Predictions of a model fitted to DFT for possibly hypothetical materials

formula & space group & theory & remark & result \\
\hline
amorphous Sm0.6Hf0.4O1.7 on 4H-SiC & - & ML-r2SCAN with hybrid band edges & a learned potential made the glass; this method failed a lab check; 4f levels left out & electron barrier 0.23 eV \\
Fm-3m BaF2(111) on Pmn21 Cu2ZnSiS4(010) & - & ML-r2SCAN+rVV10 with HSE06 band edges & - & valence offset (film less substrate) -4.06 eV \\
In$_{0.6875}$Al$_{0.3125}$As/In$_{0.0625}$Al$_{0.9375}$P$_{0.625}$Sb$_{0.375}$, pseudomorphic on InP(001) & - & ML-HSE06 with spin–orbit coupling & this method failed a lab check & electron barrier from the first layer into the second 0.31 eV \\
samarium oxymolybdate & P-1, no. 2 & ML-r2SCAN+rVV10 & - & energy of formation -3.20 eV per atom \\